Machine-learning estimates, not calculations

compound	functional	ideal work of separation [J/m^2]
P63/mmc Os (10-10) deposited on Pm-3m TmTl (110)	ML-r2SCAN+rVV10	3.7